According to ML-r2SCAN+rVV10, Ta(110) on Mo-ended MoC(0001) (tungsten carbide structure) (remark: this method failed a lab check) has a work of separation W_sep of 5.33 J/m².
At the ML-r2SCAN+rVV10 level, the Mo(110)/tugarinovite-structured MoO₂(1̄01) interface (remark: this method failed a lab check) shows a work of separation W_sep of 3.09 J/m².
At the ML-r2SCAN+rVV10 level, Cr(110) on BeAl2O4(101) (olivine structure) (remark: this method failed a lab check) shows a work of separation W_sep of 1.84 J/m².
According to ML-r2SCAN+rVV10, the Ga(010)/Si₃N₄(0001) (β-silicon nitride type) interface (remark: this method failed a lab check) has a work of separation W_sep of 1.44 J/m².
At the ML-r2SCAN+rVV10 level, the Ni(111)/Ta-terminated CuAl2-structured Ta₂B(001) interface (remark: this method failed a lab check) shows a work of separation W_sep of 5.38 J/m².
According to ML-r2SCAN+rVV10, the Cd(0001)/anti-CdI2-structured Ta₂C(011̄1) interface (remark: this method failed a lab check) has a work of separation W_sep of 1.98 J/m².
According to ML-r2SCAN+rVV10, the Sb(0001)/MoSi-terminated A15-structured Mo₃Si(001) interface (remark: this method failed a lab check) has a work of separation W_sep of 1.75 J/m².
At the ML-r2SCAN+rVV10 level, the Ni(111)/pseudobrookite-structured Ta₃N₅(110) interface (remark: this method failed a lab check) shows a work of separation W_sep of 2.16 J/m².
According to ML-r2SCAN+rVV10, the CoAl(110)/TiO₂(001) (anatase type) interface (remark: this method failed a lab check) has a work of separation W_sep of 1.43 J/m².
At the ML-r2SCAN+rVV10 level, the Zr(0001)/rock salt-structured BaO(001) interface (remark: this method failed a lab check) shows a work of separation W_sep of 1.41 J/m².
According to ML-r2SCAN+rVV10, the Zn(0001)/fluorite-structured CaF₂(111) interface (remark: this method failed a lab check) has a work of separation W_sep of 0.33 J/m².
At the ML-r2SCAN+rVV10 level, the NiAl(110)/X1 oxyorthosilicate-structured La₂SiO₅(1̄01) interface (remark: this method failed a lab check) shows a work of separation W_sep of 1.05 J/m².